This document contains no calculations or measurements, only machine-learned estimates of what each named method would give. Some random noise has been added.

Q: What is the ML-predicted hybrid DFT (HSE06) binding energy (positive if they attract) (between neutral defects) for a defect pair of Zr on the Ga site and an In vacancy (Zr_{Ga}–V_{In}) in CuAu-I ordered In0.5Ga0.5As (atomically ordered alloy)? A: 1.00 eV.
The ML-predicted hybrid DFT (HSE06) result for the complex binding energy (isolated defects minus complex) for neutral defects of the complex formed by platinum in an interstitial position and oxygen-site sulfur in alpha-quartz O₂Si (P3₂21) is 0.8 eV.
In ML-predicted hybrid DFT (HSE06), the binding energy (positive if they attract) (between neutral defects) associated with the iron–oxygen complex (Fe_Si–O_i) in zinc-blende Si0.5Ge0.5 (F-43m, ordered arrangement of the alloy atoms) is 0.4 eV.
[ML-predicted hybrid DFT (HSE06)] The binding energy (neutral pair from neutral constituents, energy cost of separating the pair) for a Re–W defect pair (Re$_{Ti}$–W$_{i}$) in anatase (TiO$_{2}$) is 2.8 eV.
In the case of TiAl (101) on anti-CdI2-structured Ta$_2$C (01$\bar{1}$2) with an amount of B equivalent to 1/4 ML trapped beneath the film (remark: this method has passed no lab check, and failed one on pairs that react), the relaxed separation energy per unit area from ML-predicted r2SCAN+rVV10 is about 4.22 J/m^2.
For one As atom in place of a host Ge atom at the interface of Er$_5$Si$_3$ (Mn5Si3 type) on Ge (111) (remark: an idealized interface), ML-predicted DFT (r2SCAN) gives the dopant segregation energy (positive if the dopant prefers the semiconductor interior to every interface site) as -1.8 eV.
Density functional theory with ML-predicted hybrid DFT (HSE06) puts the Eb (> 0 is attractive) for neutral pair from neutral constituents for a Zr vacancy defect complexed with substitutional Au on the Zr site (VZr–AuZr) in monoclinic zirconium(IV) oxide at 0.6 eV.
The ML-predicted DFT (r2SCAN) prediction for the interfacial segregation energy of the PtGe$_2$/Si (001) interface with interstitial S (remark: an idealized interface) is about -1.72 eV.
The ML-predicted hybrid DFT (HSE06) number for the total binding energy of a vacancy decorated with two Be and two Mg on adjacent substitutional sites in diamond cubic elemental silicon (Fd-3m) (remark: all defects neutral) is 6.1 eV.
